Surrogate-model predictions

* zinc-blende GaAs, Nb on interstitial sites in the +1 charge state: ML-predicted r2SCAN migration barrier 1.43 eV
* monoclinic HfO2, As_Hf with a neighbouring V_Hf [-3]: ML-r2SCAN energy barrier for diffusion (excluding formation) 3.44 eV
* In2O3, -4 state of Sr(In) diffusing via V(In), bixbyite: surrogate HSE06 migration energy 2.22 eV
* LaAlO3, Fe on interstitial sites, q = +2, rhombohedral: surrogate r2SCAN kinetic barrier to long-range diffusion 1.91 eV
* tetragonal ZrO2, O-site C with an adjacent O vacancy carrying total charge -2: estimated r2SCAN migration energy 2.69 eV
* zinc-blende ZnSe, Sn_Zn bound to a nearest-neighbour Zn vacancy [-2]: estimated r2SCAN diffusion barrier 1.58 eV
* hexagonal La2O3, interstitial Co atoms [+2]: estimated r2SCAN rate-limiting migration barrier 0.92 eV
* Si (Fd-3m), interstitial Co carrying total charge +3, diamond-cubic: estimated r2SCAN migration energy 0.98 eV
* SiC, Zr_C–V_C pair in charge state +2, 4H: estimated r2SCAN activation energy for migration 5.79 eV
* InGaAs2, Fe_i(0), ordered zinc-blende: surrogate HSE06 migration barrier 0.33 eV
* Al2O3 (R-3c), mobile interstitial Co in charge state +2, corundum: estimated HSE06 migration barrier 3.07 eV
* WSe2, interstitial H atoms with charge -1, bulk 2H: ML-predicted r2SCAN activation energy for migration 0.97 eV
* fluorite-type CoSi2, W_Si bound to a nearest-neighbour Si vacancy: ML-r2SCAN migration barrier 2.3 eV
* C, Ni substituting C and migrating via a C vacancy, q = +2, diamond-cubic: ML-estimated r2SCAN kinetic barrier to long-range diffusion 7.99 eV
* fluorite CaF2, interstitial In in the +1 charge state: surrogate r2SCAN migration energy 1.17 eV
* TiSi2 (Fddd), Si-site Al with an adjacent Si vacancy, C54: estimated r2SCAN long-range migration barrier 1.06 eV
* HfSiO4 (I41/amd), C migration by the interstitial mechanism, zircon-type, charge +2: surrogate HSE06 diffusion barrier 1.73 eV
* ZnS, Ge in interstitial configuration, q = 0, zinc-blende: estimated r2SCAN diffusion barrier 0.72 eV
* Si2N2O (Cmc21), Mn_int with charge +1, orthorhombic: surrogate HSE06 kinetic barrier to long-range diffusion 0.34 eV
* BeO, Ru in interstitial configuration in charge state +3, wurtzite: ML-estimated r2SCAN migration barrier 2.26 eV
* TiO2 (I41/amd), interstitially diffusing Mn with charge 0, anatase: ML-predicted r2SCAN diffusion barrier 0.99 eV
* bixbyite Y2O3, interstitially diffusing S in charge state 0: surrogate HSE06 migration enthalpy 1.35 eV
* zinc-blende InP, vacancy-mediated Nb_In (V_In partner), q = -1: surrogate r2SCAN migration barrier 1.9 eV
* Ga2O3, 0 state of W interstitial, β-phase: surrogate HSE06 migration enthalpy 1.25 eV
* SiO2, I interstitial [+1], α-quartz: ML-predicted r2SCAN migration energy 0.53 eV
* rhombohedral LiTaO3, S(i) carrying total charge -2: surrogate r2SCAN diffusion barrier 1.23 eV
* Ge (Fd-3m), migration of interstitial Sr, diamond-cubic, charge +2: surrogate r2SCAN rate-limiting migration barrier 1.44 eV
* NiSi (Pnma), Sb_Si–V_Si complex, orthorhombic: ML-predicted r2SCAN long-range migration barrier 1.77 eV
* AlAs, Mo_i carrying total charge 0, zinc-blende: surrogate r2SCAN rate-limiting migration barrier 1.44 eV
* CdTe (F-43m), interstitial Pd diffusion, zinc-blende, charge +1: surrogate r2SCAN migration barrier 0.34 eV
* TaN (P-6m2), vacancy-assisted Au on N sites (with V_N), WC-type: ML-r2SCAN migration barrier 5.02 eV
* ZrN, In substituting Zr and migrating via a Zr vacancy, rock-salt: ML-estimated r2SCAN migration enthalpy 3.95 eV